Surrogate-model predictions for possibly hypothetical materials (not simulated directly):

At the ML-r²SCAN level, Co₄Si₃Ni₄Ge₃ (C2/c) shows an ω_p of 2.9 eV.
At the ML-r²SCAN level, melt-quenched amorphous Si-B-Al-O (cation ratio Si:B:Al = 74:15:11) (remark: a learned potential made the glass) shows a static dielectric constant of 3.9.
According to ML-BEEF-vdW, on RPBE's structures, the (100) surface of YScRhZn (F-43m) has a BEEF-vdW oxygen adsorption energy E_ads of -2.7 eV.
At the ML-r2SCAN+rVV10 level, melt-quenched amorphous Se-Ag-La (32 at.% Ag and 17 at.% La, balance Se) (remark: a learned potential made the glass) shows a material density of 6.6 g/cm^3.
According to ML-r2SCAN+rVV10, K3GaS3 (C2/m) has a hole mass of 5 m_0.
At the ML-r2SCAN with HSE06's shift level, amorphous Ta71Cu29 oxide (remark: a learned potential made the glass; this method failed a lab check) shows a predicted E_Tauc of 4.3 eV.
At the ML-r2SCAN+U+rVV10 level, SnMoP₂O₈ (C2/m) shows a hole mass of 4 m_0.
According to ML-r2SCAN+rVV10, tetragonal CaMoO₄(001) on top of tetragonal Hf₅Te₄(110) (remark: this method failed a lab check) has a work of separation W_sep of 0.9 J m-2.
At the ML-r²SCAN level, a (101̄0) slab of Ba₃Si₆O₁₂N₂ (P3̄) (from the bulk band edges) shows a VBM depth below vacuum of 6.2 eV.
At the ML-r2SCAN+rVV10 level, amorphous Ta60Sb40 oxynitride with 10% N (remark: a learned potential made the glass) shows an elastic modulus (E) of 81 GPa.
According to ML-r²SCAN, melt-quenched amorphous Si-B-P-O (cation ratio Si:B:P = 77:14:9) (remark: a learned potential made the glass) has a static dielectric constant of 3.8.
According to ML-r²SCAN, a (112) slab of Rh₅Mo₅In₈Zn₂ (Pc) has a work function of 4.4 eV.
According to ML-r²SCAN, melt-quenched amorphous Se-In-Sb (19 at.% In and 4 at.% Sb, balance Se) (remark: a learned potential made the glass) has a static dielectric constant of 17.
According to ML-r2SCAN+rVV10, melt-quenched amorphous Te-Zn-Sn-O (cation ratio Te:Zn:Sn = 54:34:12) (remark: a learned potential made the glass) has a material density of 5.7 g/cm^3.
According to ML-r2SCAN with HSE06's shift, melt-quenched amorphous Si-Al-Ba-B-O (cation ratio Si:Al:Ba:B = 46:21:20:13) (remark: a learned potential made the glass; this method failed a lab check) has a predicted E_Tauc of 6.5 eV.
At the ML-r²SCAN level, a dilute Rh solute in Mg (P63/mmc) shows a heat of solution ΔH_sol from the pure element of -0.9 eV.